{"formula": "GdLiKF5", "sg": "#14", "xc": "ML-r²SCAN", "remark": "without LO-TO splitting", "highest zone-center phonon frequency [cm⁻¹]": 544}
{"formula": "P5H6TlCl4N", "sg": "#9", "xc": "ML-r2SCAN+rVV10", "remark": "without LO-TO splitting", "highest zone-center phonon frequency [cm⁻¹]": 3035}